Output of a DFT surrogate for real and hypothetical materials (not first-principles results)

crystal  space group  functional  predicted band gap [eV]
Mn3ZrHf2H2N4  Pm  ML-hybrid DFT (HSE06)  0.00